{"compound": "In0.0625Al0.4375Ga0.5N/Ga0.4375Al0.5625N heterostructure, pseudomorphic on ZnO(0001)", "method": "ML-HSE06 + spin-orbit coupling", "estimated second layer's gap [eV]": 3.9}